Machine-learning estimates, not calculations

ML-predicted r2SCAN+rVV10 gives Fm-3m Co(100) on Fm-3m SrF2(111) (remark: this method failed a lab check: work of separation) an ideal work of separation of 0.39 J m⁻².